# Predictions of a model fitted to DFT (not calculations)

Crystal & Space group & Case & Theory & Remark & Result \\
\hline
GaSi₂AuO₇ & C2/m & - & ML-r²SCAN & - & shear modulus 44 GPa \\
Hf₃Sc₄GaS₃N₂ & R3m & - & ML-r²SCAN & - & bulk modulus 139 GPa \\
glassy ZnO-In₂O₃-Ga₂O₃-Al₂O₃ (molar ratio 56.1:16.5:15.1:12.2) & - & - & ML-r²SCAN+rVV10 & a learned potential made the glass & density 5.4 g/cm^3 \\
Mg₃GaTi₄O₈ & I4/mmm & - & ML-r²SCAN & - & bulk modulus 181 GPa \\
glassy Ta₂O₅-SrO (molar ratio 52.7:47.3) & - & - & ML-r²SCAN with HSE06's shift & a learned potential made the glass; this method failed a lab check & estimated Tauc band gap 4.9 eV \\
In₀.₈₁₂₅Al₀.₁₂₅Ga₀.₀₆₂₅As–InₓGa₁₋ₓAs (x = 0.5) heterointerface (substrate: AlAs₀.₂₅Sb₀.₇₅(001)) & - & - & ML-HSE06 + SOC & this method failed a lab check & VBO (In₀.₈₁₂₅Al₀.₁₂₅Ga₀.₀₆₂₅As − In₀.₅Ga₀.₅As) -0.2 eV \\
amorphous La45Hf42Nb13 oxide & - & - & ML-r²SCAN with HSE06's shift & a learned potential made the glass; this method failed a lab check & estimated Tauc band gap 4.7 eV \\
Zr₃SiN₂ & P6₃/mmc & (101̄0) face & an ML model of the study of adsorption in HSE06+D4 (starting from r²SCAN's structures) & - & E_ads of OH (HSE06+D4) -1.8 eV \\